ML estimates for known or invented materials (not simulated directly)

Sc11Ge10 (#139), Ge_Sc + Sc_Ge antisite pair, charge: 0 | ML-r2SCAN meta-GGA | energy to exchange two nearby atoms 2.19 eV
Sn(101)/1L WSSe (S side down) contact | ML-r2SCAN+rVV10 with HSE06 band edges (remark: this method failed a lab check) | electron barrier 0.53 eV